Machine-learning estimates, not calculations

| Compound | Functional | Remark | Work of separation [J/m²] |
|---|---|---|---|
| Pnma PbCl$_2$(101) grown on P2$_1$/c As$_2$Se$_3$(010) | ML-predicted r2SCAN+rVV10 | - | 0.36 |
| Cmcm Hf$_3$AlN(001) grown on Pnma SnSe(100) | ML-predicted r2SCAN+rVV10 | this method failed a lab check: work of separation | 1.73 |
| I4/m Nb$_{21}$S$_8$(100) grown on Pm-3m Ni$_3$Si(100) | ML-predicted r2SCAN+rVV10 | - | 4.2 |
| Pt(001)/Ta-terminated Ta$_2$AlC(0001) stack | ML-predicted r2SCAN+rVV10 | this method has passed no lab check, and failed one on pairs that react | 6.72 |
| Pm-3n Nb3Au(100) on P-31m BaSb2O6(10-12) | ML-predicted r2SCAN+rVV10 | this method failed a lab check: work of separation | 3.25 |
| R-3m NaTmS$_2$(10-14) grown on F-43m ZnSe(110) | ML-predicted r2SCAN+rVV10 | - | 0.53 |
| I4/mmm In(110) grown on P4/mmm CuAu(001) | ML-predicted r2SCAN+rVV10 | - | 2.41 |
| P-3m1 SrZn2As2(0001) on R-3m Bi2Te2S(0001) | ML-predicted r2SCAN+rVV10 | - | 0.51 |
| P-3m1 La$_2$O$_3$(0001) grown on R-3m BaSiF$_6$(11-20) | ML-predicted r2SCAN+rVV10 | - | 0.86 |
| V(110)/B-terminated AlB$_2$(0001) stack | ML-predicted r2SCAN+rVV10 | this method has passed no lab check, and failed one on pairs that react | 5.61 |
| I4/mcm Mo$_5$Si$_3$(100) grown on Cmcm CaAg(010) | ML-predicted r2SCAN+rVV10 | - | 2.02 |
| Pm-3m ScRh3(100) on P-4m2 InGaP2(112) [zincblende (110)] | ML-predicted r2SCAN+rVV10 | this method failed a lab check: work of separation | 3.66 |
| Fm-3m GeTe(100) grown on Pm-3m CsPbBr$_3$(100) | ML-predicted r2SCAN+rVV10 | - | 0.41 |
| P6/mmm YCu$_5$(10-10) grown on I4/mcm Ni$_2$B(101) | ML-predicted r2SCAN+rVV10 | - | 3.69 |
| Cmc2$_1$ Ge$_2$ON$_2$(100) grown on R-3 CaPdF$_6$(11-20) | ML-predicted r2SCAN+rVV10 | - | 1.46 |
| P6$_3$/mmc Ta$_2$AlC(0001) grown on Fm-3m Li$_3$Sb(110) | ML-predicted r2SCAN+rVV10 | this method failed a lab check: work of separation | 2.45 |
| P63/mmc V2GaC(0001) on Fm-3m Co(111) | ML-predicted r2SCAN+rVV10 | - | 5.45 |
| Fm-3m Co$_2$MnSi(111) grown on Cmcm La$_3$TaO$_7$(110) | ML-predicted r2SCAN+rVV10 | this method failed a lab check: work of separation | 1.89 |
| P4$_3$2$_1$2 ZnP$_2$(001) grown on P-4m2 HgCdTe$_2$(100) [zincblende (110)] | ML-predicted r2SCAN+rVV10 | - | 0.37 |
| Fm-3m Co$_2$FeSi(111) grown on Pnma Pt$_2$Ge$_3$(100) | ML-predicted r2SCAN+rVV10 | - | 3.87 |
| Pm-3m Ti$_3$AlN(100) grown on P4/mmm Sr$_2$Nb$_5$O$_9$(001) | ML-predicted r2SCAN+rVV10 | - | 3.15 |
| Fm-3m ScS(100) grown on C2/m GaTe(20-1) | ML-predicted r2SCAN+rVV10 | this method failed a lab check: work of separation | 0.4 |
| C2/m Ga$_4$GeO$_8$(001) grown on P-4m2 AlInAs$_2$(001) [zincblende (100)] | ML-predicted r2SCAN+rVV10 | - | 0.76 |
| Pnma Pt$_3$Ge$_2$(100) grown on P2$_1$/m TiS$_3$(001) | ML-predicted r2SCAN+rVV10 | this method failed a lab check: work of separation | 1.24 |
| P-3m1 Ta$_2$C(0001) grown on Pm-3m ScPt(111) | ML-predicted r2SCAN+rVV10 | - | 3.83 |
| Fm-3m YP(100) grown on I-42d MgGeAs$_2$(001) | ML-predicted r2SCAN+rVV10 | this method failed a lab check: work of separation | 1.34 |
| I4/mmm TiH$_2$(101) grown on Fd-3m LaMg$_2$(111) | ML-predicted r2SCAN+rVV10 | - | 1.78 |
| C2/c Ta$_6$S(10-1) grown on R-3m Al$_4$C$_3$(0001) | ML-predicted r2SCAN+rVV10 | this method failed a lab check: work of separation | 1.76 |
| P21/m Nb2Se3(10-1) on Pm-3n V3Sb(110) | ML-predicted r2SCAN+rVV10 | - | 2.94 |
| Pm-3m Ti$_3$AlC(100) grown on Fm-3m Ca(100) | ML-predicted r2SCAN+rVV10 | - | 1.57 |
| P4/mmm FePt(100) grown on R-3m B$_6$O(10-11) | ML-predicted r2SCAN+rVV10 | this method failed a lab check: work of separation | 2.86 |
| P6222 NbGe2(0001) on Pm-3m RuAl(111) | ML-predicted r2SCAN+rVV10 | - | 4.47 |